{"compound": "Ir2CrMg", "space_group": "P4/mmm", "method": "ML-r2SCAN meta-GGA", "formation energy from the elements [eV/atom]": -0.32}
{"compound": "Zn3W", "space_group": "Pm-3m", "method": "ML-GGA-PBEsol", "formation energy from the elements [eV/atom]": 0.07}
{"compound": "La6Al10Si4Ag3Ir2", "space_group": "P-62m", "method": "ML-r2SCAN meta-GGA", "formation energy from the elements [eV/atom]": -0.68}
{"compound": "CdCu2GeTe4", "space_group": "Pc", "method": "ML-HSE06 hybrid DFT", "formation energy from the elements [eV/atom]": -0.27}
{"compound": "MnCrCa2Si2O10", "space_group": "P-1", "method": "ML-HSE06 hybrid DFT", "formation energy from the elements [eV/atom]": -2.70}
{"compound": "AlZnMn2Fe2Hf2", "space_group": "P-4m2", "method": "ML-r2SCAN meta-GGA", "formation energy from the elements [eV/atom]": -0.14}
{"compound": "Ag3Zn3Sc4", "space_group": "P63/mmc", "method": "ML-r2SCAN meta-GGA", "formation energy from the elements [eV/atom]": -0.26}
{"compound": "SnPt5Y12", "space_group": "P6/mmm", "method": "ML-r2SCAN meta-GGA", "formation energy from the elements [eV/atom]": -0.91}
{"compound": "TaTi2N3", "space_group": "C2/m", "method": "ML-r2SCAN meta-GGA", "formation energy from the elements [eV/atom]": -1.68}
{"compound": "Ca4Ge8Pd3Pt2Rh3", "space_group": "P4/mmm", "method": "ML-r2SCAN meta-GGA", "formation energy from the elements [eV/atom]": -0.77}
{"compound": "Y2LaP3", "space_group": "P63/mcm", "method": "ML-r2SCAN+rVV10", "formation energy from the elements [eV/atom]": -1.81}
{"compound": "Co2Mn2C2O7F5", "space_group": "R3", "method": "ML-r2SCAN+U", "formation energy from the elements [eV/atom]": -1.98}
{"compound": "Ta2Rb4S11", "space_group": "Pca21", "method": "ML-r2SCAN+rVV10", "formation energy from the elements [eV/atom]": -1.09}
{"compound": "CoMn3Si4", "space_group": "P21/c", "method": "ML-r2SCAN meta-GGA", "formation energy from the elements [eV/atom]": -0.31}
{"compound": "Am3Nd2Li15S15", "space_group": "P3m1", "method": "ML-r2SCAN meta-GGA", "formation energy from the elements [eV/atom]": -1.74}
{"compound": "Ca7CoGe12O32", "space_group": "Cm", "method": "ML-HSE06 hybrid DFT", "formation energy from the elements [eV/atom]": -2.15}